Source of all values: a machine-learned model estimating the named method's output, not calculations or measurements. Some random noise has been added.

Next is Ga occupying one Ge site at the interface of Ge (111) with an overlayer of Ta (remark: an idealized interface), where surrogate r2SCAN meta-GGA puts the bulk-to-interface transfer energy (dopant energy at the best interface site minus that in the semiconductor) at 0.1 eV.
The segregation energy (final minus initial energy as the dopant leaves the semiconductor interior for the best interface site) that surrogate r2SCAN meta-GGA assigns to a single Fe interstitial at the junction of Sn and Si (100) (remark: an idealized interface) is -1.05 eV.
Density functional theory with surrogate r2SCAN meta-GGA puts the minimum segregation energy (interface minus semiconductor interior, at the most favourable site) for an interface between YB12 and Si (110) containing one Na atom in an interstitial position (remark: an idealized interface) at -1.34 eV.
Turning to the YSb (rock salt)/Ge (100) interface with an interstitial C atom (remark: an idealized interface), the surrogate r2SCAN meta-GGA segregation energy (minimum dopant energy over interface sites minus its energy within the semiconductor) amounts to about -1.5 eV.
For Hf at an interstitial site at the LaGe/Si (110) interface (remark: an idealized interface), the segregation energy (energy change on moving the dopant from inside the semiconductor to its most stable interface site) at the surrogate r2SCAN meta-GGA level of theory is about -2.6 eV.
Method: surrogate r2SCAN meta-GGA; property: dopant segregation energy (positive if the dopant prefers the semiconductor interior to every interface site); structure: S on a host lattice site at the junction of YSb and Ge (100) (remark: an idealized interface); value: -2.7 eV.
If you need the dopant segregation energy for B at a site normally held by Ge at the interface that Ge (110) forms with YIn (remark: an idealized interface), surrogate r2SCAN meta-GGA gives -0.7 eV.
Modelling the C-on-Si substitution sitting between the NbN film and the Si (100) surface (remark: an idealized interface) with surrogate r2SCAN meta-GGA, one finds that the segregation energy (energy change on moving the dopant from inside the semiconductor to its most stable interface site) is -0.4 eV.
For one Zn atom in an interstitial position in the interfacial region of C49-TiSi2 (C49)/SiGe (100) (remark: an idealized interface), surrogate r2SCAN meta-GGA gives the interface segregation energy (lowest-energy interface site minus semiconductor bulk site) as -1.71 eV.
The surrogate r2SCAN meta-GGA number for the interface segregation energy of interstitial Cu at the Si (110) face beneath a layer of HfZn2 (remark: an idealized interface) is -1.53 eV.
